Estimates, from a fitted model

Columns: ML-estimated band gap energy [eV]; ML-estimated energy of formation [eV per atom]
Ba₂Hf₃Hg₃Se₂F₁₈: 3.4, -3.2
Sc₀.₆Cd₀.₅₅Sb₀.₄₅Te₀.₄: 0.51, -0.9
Zn0.77Sr0.23O: 3.3, -2.1
Rb₀.₆Cs₀.₄IO₃: 4.0, -1.1
Li3YbTiO5: 3.8, -3.1
CuPbF₄: 3.6, -2.2
Co₀.₉₂Rh₀.₀₈F₃: 2.4, -2.1
orthorhombic AgGdGeS₄ [#74]: 2.4, -1.1